Surrogate-model predictions for known or invented materials (not calculations).

ML-r²SCAN run on Hf10Al6GaNi2Sn2 in P3m1, (10-15) surface finished: work function = 4.11 eV